# Machine-learning estimates for materials that may not exist (not calculations)

According to ML-r²SCAN with hybrid band edges, amorphous Dy2Ti2O7 on Ge (remark: a learned potential made the glass; this method failed a lab check; 4f levels left out) has a conduction-band offset ΔEc (Dy2Ti2O7 minus Ge) of 1.91 eV.
According to ML-r²SCAN with hybrid band edges, the WS2 monolayer/Tm0.7Al0.3O0.91N0.39 interface (remark: a learned potential made the glass; this method failed a lab check; 4f levels left out) has a conduction-band offset ΔEc (Tm0.7Al0.3O0.91N0.39 minus WS2) of 2.43 eV.
At the ML-r²SCAN with hybrid band edges level, amorphous Hf0.8Mg0.2O1.8 on InGaAs2 (remark: a learned potential made the glass; this method failed a lab check) shows a conduction-band offset ΔEc (Hf0.8Mg0.2O1.8 minus InGaAs2) of 2.94 eV.
According to ML-r²SCAN with hybrid band edges, amorphous Hf0.6Ti0.4O2 on 4H-SiC (remark: a learned potential made the glass; this method failed a lab check) has a conduction-band offset ΔEc (Hf0.6Ti0.4O2 minus 4H-SiC) of 0.11 eV.
At the ML-r²SCAN with hybrid band edges level, amorphous Dy0.6Si0.4O1.7 on Ge (remark: a learned potential made the glass; this method failed a lab check; 4f levels left out) shows a conduction-band offset ΔEc (Dy0.6Si0.4O1.7 minus Ge) of 3.26 eV.
According to ML-r²SCAN with hybrid band edges, the WSe2 monolayer/Ca2Ga2O5 interface (remark: a learned potential made the glass; this method failed a lab check) has a conduction-band offset ΔEc (Ca2Ga2O5 minus WSe2) of 1.54 eV.
At the ML-r²SCAN with hybrid band edges level, amorphous Sc0.8La0.2O1.09N0.27 on GaN (remark: a learned potential made the glass; this method failed a lab check) shows a conduction-band offset ΔEc (Sc0.8La0.2O1.09N0.27 minus GaN) of 1.33 eV.
According to ML-r²SCAN with hybrid band edges, amorphous Nb0.8Zr0.2O1.75N0.44 on 4H-SiC (remark: a learned potential made the glass; this method failed a lab check) has a conduction-band offset ΔEc (Nb0.8Zr0.2O1.75N0.44 minus 4H-SiC) of -0.64 eV.
According to ML-r²SCAN with hybrid band edges, the AlGaAs2/AlPO4 interface (remark: a learned potential made the glass; this method failed a lab check) has a conduction-band offset ΔEc (AlPO4 minus AlGaAs2) of 2.78 eV.
According to ML-r²SCAN with hybrid band edges, the WS2 monolayer/TiO1.71N0.19 interface (remark: a learned potential made the glass; this method failed a lab check) has a conduction-band offset ΔEc (Ti1O1.71N0.19 minus WS2) of -0.07 eV.
According to ML-r²SCAN with hybrid band edges, amorphous InTbO3 on monolayer WSe2 (remark: a learned potential made the glass; this method failed a lab check; 4f levels left out) has a conduction-band offset ΔEc (InTbO3 minus WSe2) of 0.46 eV.
According to ML-r²SCAN with hybrid band edges, the Ge/Al2Ba2O5 interface (remark: a learned potential made the glass; this method failed a lab check) has a conduction-band offset ΔEc (Al2Ba2O5 minus Ge) of 2.62 eV.
According to ML-r²SCAN with hybrid band edges, the InP/Si2La2O7 interface (remark: a learned potential made the glass; this method failed a lab check) has a conduction-band offset ΔEc (Si2La2O7 minus InP) of 3.37 eV.
According to ML-r²SCAN with hybrid band edges, the 4H-SiC/Sc0.9Ta0.1O1.6 interface (remark: a learned potential made the glass; this method failed a lab check) has a conduction-band offset ΔEc (Sc0.9Ta0.1O1.6 minus 4H-SiC) of 0.52 eV.
At the ML-r²SCAN with hybrid band edges level, the GaN/Hf0.6Ge0.4O1.37N0.15 interface (remark: a learned potential made the glass; this method failed a lab check) shows a conduction-band offset ΔEc (Hf0.6Ge0.4O1.37N0.15 minus GaN) of 1.43 eV.
According to ML-r²SCAN with hybrid band edges, the GaN/Sc0.8Ge0.2O1.6 interface (remark: a learned potential made the glass; this method failed a lab check) has a conduction-band offset ΔEc (Sc0.8Ge0.2O1.6 minus GaN) of 1.80 eV.
At the ML-r²SCAN with hybrid band edges level, the InGaAs2/Sc0.7Er0.3O1.5 interface (remark: a learned potential made the glass; this method failed a lab check; 4f levels left out) shows a conduction-band offset ΔEc (Sc0.7Er0.3O1.5 minus InGaAs2) of 2.79 eV.
According to ML-r²SCAN with hybrid band edges, amorphous Sr0.6Ho0.4O0.73N0.31 on GaSb (remark: a learned potential made the glass; this method failed a lab check; 4f levels left out) has a conduction-band offset ΔEc (Sr0.6Ho0.4O0.73N0.31 minus GaSb) of 1.06 eV.
At the ML-r²SCAN with hybrid band edges level, the SiGe/Sc0.9Ca0.1O1.45 interface (remark: a learned potential made the glass; this method failed a lab check) shows a conduction-band offset ΔEc (Sc0.9Ca0.1O1.45 minus SiGe) of 2.07 eV.
At the ML-r²SCAN with hybrid band edges level, the GaN/Mg0.8Sc0.2O1.1 interface (remark: a learned potential made the glass; this method failed a lab check) shows a conduction-band offset ΔEc (Mg0.8Sc0.2O1.1 minus GaN) of 1.15 eV.
At the ML-r²SCAN with hybrid band edges level, amorphous Hf0.8Lu0.2O1.9 on 4H-SiC (remark: a learned potential made the glass; this method failed a lab check) shows a conduction-band offset ΔEc (Hf0.8Lu0.2O1.9 minus 4H-SiC) of 0.78 eV.
According to ML-r²SCAN with hybrid band edges, amorphous Si0.8Hf0.2O1.71N0.19 on GaN (remark: a learned potential made the glass; this method failed a lab check) has a conduction-band offset ΔEc (Si0.8Hf0.2O1.71N0.19 minus GaN) of 3.43 eV.
At the ML-r²SCAN with hybrid band edges level, the GaSb/Ge0.8Al0.2O1.9 interface (remark: a learned potential made the glass; this method failed a lab check) shows a conduction-band offset ΔEc (Ge0.8Al0.2O1.9 minus GaSb) of 1.24 eV.
According to ML-r²SCAN with hybrid band edges, the SiGe/Ti0.8Zn0.2O1.8 interface (remark: a learned potential made the glass; this method failed a lab check) has a conduction-band offset ΔEc (Ti0.8Zn0.2O1.8 minus SiGe) of 0.62 eV.